Approximate values: calculated results with some random noise added.

The transition level above valence band (0/-1) for Si on Hf's site next to a vacancy of O in monoclinic HfO2 (P21/c), according to approximate hybrid DFT (HSE06), is about 4.28 eV.
The predicted transition level above valence band (+2/-1) for a complex of C incorporated on the O sublattice and Nb incorporated on the Hf sublattice in monoclinic HfO2 (No. 14), using approximate DFT (r2SCAN), is about 1.88 eV.
The value we adopt for the approximate PBE0 transition level above valence band (+6/+4) of a complex of F incorporated on the O sublattice and N incorporated on the O sublattice in rutile GeO2 (No. 136) (remark: F_O–N_O(+6) may not be converged; F_O–N_O(+4) may not be converged; the host may rearrange around F_O–N_O(+6)) is about 0.00 eV.
The predicted transition level above valence band (0/-1) for W on Hf's site in monoclinic HfO2 (P21/c), using approximate DFT (r2SCAN), is 4.43 eV.
In approximate DFT (r2SCAN), the transition level above valence band (+4/+3) associated with a complex of C incorporated on the O sublattice and Ta incorporated on the Hf sublattice in monoclinic HfO2 (No. 14) is about 2.15 eV.
Turning to a complex of Ti incorporated on the Al sublattice and Zr incorporated on the Al sublattice in alpha-Al2O3 (No. 167), the approximate DFT (r2SCAN) transition level above valence band (+2/+1) amounts to about 2.46 eV.
In the approximate PBE0 description of a complex of Cl incorporated on the O sublattice and the F interstitial in m-O2Zr, the transition level above valence band (0/-1) is about 5.08 eV.
For a system consisting of a complex of N incorporated on the O sublattice and a missing La atom in hexagonal La2O3, the approximate DFT (r2SCAN) transition level above valence band (-3/-4) is about 2.47 eV.
Based on approximate PBE0, the transition level above valence band (+1/0) for a complex of N on the B site and O incorporated on the N sublattice in hexagonal BN is estimated at about 2.4 eV.
Property: transition level above valence band (-1/-2); system: a complex of Ca incorporated on the Ga sublattice and Mg incorporated on the Ga sublattice in β-Ga2O3; approximate PBE0 value: 0.87 eV.
